Surrogate-model predictions

ML-estimated HSE06 predicts that Sb substituting for Ge paired with the C_Ge substitutional defect at nearest-neighbour distance in germanium has a binding energy associated with C_Ge(0) + Sb_Ge(+1) + e⁻ → C_Ge–Sb_Ge(0) of 0.06 eV.